Surrogate-model predictions for real and hypothetical materials (not calculations):

With ML-r2SCAN, we obtain for an isolated Sn impurity in bcc Nb a solution enthalpy referenced to the pure solute element of -0.80 eV.